Surrogate-model predictions for real and hypothetical materials (not first-principles results).

| Compound | Symmetry | Case | Method | Remark | Result |
|---|---|---|---|---|---|
| D03 Fe3Si (111)/scheelite CaWO4 (001) | - | - | ML-r2SCAN+rVV10 with HSE06 band edges | this method failed a lab check | Schottky barrier to the conduction band 0.90 eV |
| rhombohedral TiNb7Sn | R-3 | - | ML-r²SCAN | - | predicted E_gap 0.00 eV |
| AgLiHgGeS4 | I-4 | Li vacancy | ML-r2SCAN with HSE06 band edges | further charges may be stable | transition level ε(0/-) measured from the VBM 0.25 eV |
| tetragonal Ta8SnPd | P4mm | - | ML-r2SCAN+rVV10 | - | predicted E_gap 0.00 eV |
| β-Al0.25In0.25Ga1.5O3/β-AlGaO3 heterojunction, strained to β-Al0.75In0.25GaO3 (010) | - | - | an ML model of a dielectric-dependent hybrid + spin-orbit coupling | this method failed a lab check | barrier height for holes going from the first layer to the second layer 0.02 eV |
| cubic RbSm2Cu9Si2Bi2 | F-43m | (111) surface | ML-RPBE | - | DFT-RPBE adsorption energy E_ads of H -0.52 eV |
| Mn4PbS8 | F-43m | - | ML-r²SCAN | without LO-TO splitting | top zone-centre optical mode 344 1/cm |
| C15H19CoN3O2 | P-1 | - | ML-HSE06 | - | predicted E_gap 3.54 eV |